Estimated by a model fitted to DFT

With ML-predicted r²SCAN, we obtain for Al migration by the interstitial mechanism in Ga2O3 in C2/m (β-phase, charge +1) a migration barrier of 1.16 eV. Calculations on the Si–Cu complex (Si(Ga)–Cu(i)) in zinc blende gallium arsenide in F-43m with ML-estimated HSE06 yield a binding energy (positive if they attract) (between neutral defects) of 0.71 eV.